# Properties predicted by machine learning for materials that may not exist

VSn7O16 (No. 1)
functional: ML-r2SCAN
predicted band gap: 0.8 eV

ZnIr2Ni (No. 12)
functional: ML-r2SCAN
predicted band gap: 0.0 eV